The numbers that follow are not calculations or measurements: all are machine-learned estimates of what the specified method would give. Some random noise has been added.

If estimated hybrid DFT (HSE06) is used for a pair made of a Sb-for-O substitution and a Cl interstitial defect (Sb$_{\mathrm{O}}$–Cl$_{\mathrm{i}}$) in rutile GeO$_2$, the resulting pairing energy (positive if bound) for neutral defects is 2.2 eV.
Our estimated hybrid DFT (HSE06) estimate of the complex binding energy (neutral defects, > 0 is attractive) for an O substitutional on Se adjacent to a C substitutional on Se in zincblende ZnSe (F-43m) is 0.33 eV.
We report the estimated hybrid DFT (HSE06) Eb (neutral pair from neutral constituents, > 0 is attractive) for Sr on In's site next to interstitial B in CuAu-I ordered InGaAs2 (P-4m2, an ordered alloy) as 1.2 eV.
The estimated hybrid DFT (HSE06) data give the binding energy (positive if they attract) (between neutral defects) for the gold-nitrogen pair (Au_i–N_i) in AlN as about 1.14 eV.
